These calculated values have been blurred a little, so none is exact

Q: What does approximate HSE06 give for a complex of S replacing an O atom and Sc on the Hf site in monoclinic HfO2 (P21/c) (remark: S_O–Sc_Hf(+5) may not be converged; the host may rearrange around S_O(+6); S_O(+6) may not be converged; a level of S_O–Sc_Hf may be missing)?
A: The defect-pair binding energy for S_O(+6) + Sc_Hf(-1) → S_O–Sc_Hf(+5) is 2.06 eV.

Q: What does approximate HSE06 give for C at a site normally held by O and one Ti atom in place of a host Hf atom side by side in HfZrO4 (Pc) (an ordered alloy) (remark: the host may rearrange around C_O–Ti_Hf(+6); C_O–Ti_Hf(+6) may not be converged; the host may rearrange around C_O(+6); C_O(+6) may not be converged)?
A: The energy released by the reaction C_O(+6) + Ti_Hf(0) → C_O–Ti_Hf(+6) is 1.04 eV.

Task: estimate the approximate HSE06 result for the Y_Ca-H_i pair in fluorite CaF2 (remark: the host may rearrange around Y_Ca–H_i(-1)).
Answer: energy lowering upon pairing, Y_Ca(0) + H_i(-1) → Y_Ca–H_i(-1) 1.08 eV

Q: What does approximate HSE06 give for a V_O vacancy paired with a V_Zr vacancy in zircon, ZrSiO4 (remark: v_O–v_Zr(-4) may not be converged; v_Zr(-4) may not be converged)?
A: The binding energy (positive if they attract) (v_O(0) + v_Zr(-4) → v_O–v_Zr(-4)) is 1.07 eV.